Estimates for ideal, clean interfaces

surrogate r2SCAN+rVV10 gives cubic Ir(100)/cubic Co2MnSi(110) a work of interfacial separation of 5.38 J/m^2.